Surrogate-model predictions

When the AlN(0001)B (P6₃mc)/Ba₃Nb₂O₈(0001) (R3̄m) interface is calculated with estimated r²SCAN+rVV10, the work of separation is 2.11 J/m².
We ran estimated r²SCAN+rVV10 on Fe(110)/Y₂Si₂O₇(110) (thortveitite structure) (remark: this method failed a lab check: a work of adhesion's change between two substrates) and found that its work of separation is 1.29 J/m².
We ran estimated r²SCAN+rVV10 on Be(0001)/SrO(110) (rock salt structure) (remark: this method failed a lab check: a work of adhesion's change between two substrates) and found that its work of separation is 1.65 J/m².
When the Lu(101̄1) (P6₃/mmc)/TiW(100) (Fd3̄m) [bcc (100)] interface is calculated with estimated r²SCAN+rVV10, the work of separation is 3.2 J/m².
We ran estimated r²SCAN+rVV10 on the GaN(100) (F4̄3m)/BaSe(100) (Fm3̄m) interface and found that its work of separation is 1.96 J/m².
When the Zr₃Te(110) (I4̄)/Al(100) (Fm3̄m) interface is calculated with estimated r²SCAN+rVV10, the work of separation is 3.51 J/m².
We ran estimated r²SCAN+rVV10 on the TaTe₂(201̄) (C2/m)/WS₂(0001) (P6₃/mmc) interface (remark: this method failed a lab check: work of separation) and found that its work of separation is 0.27 J/m².
We ran estimated r²SCAN+rVV10 on the Zr₃AlN(001) (Cmcm)/RhSi(111) (P2₁3) interface and found that its work of separation is 4.19 J/m².
We ran estimated r²SCAN+rVV10 on Pm-3m PdCu3(110) on P-3m1 Ag2F(01-11) and found that its work of separation is 1.95 J/m².
When the Mg(0001) (P6₃/mmc)/NdScO₃(001) (Pnma) interface is calculated with estimated r²SCAN+rVV10 (remark: this method failed a lab check: work of separation), the work of separation is 1.06 J/m².
We ran estimated r²SCAN+rVV10 on Pd(001)/TaN-terminated Ta₂N(1̄21̄1) (ε-Fe2N structure) (remark: this method has passed no lab check, and failed one on pairs that react) and found that its work of separation is 4.61 J/m².
When P63/mmc Cr2AlC(10-10) on Fm-3m Fe3Al(110) is calculated with estimated r²SCAN+rVV10, the work of separation is 3.6 J/m².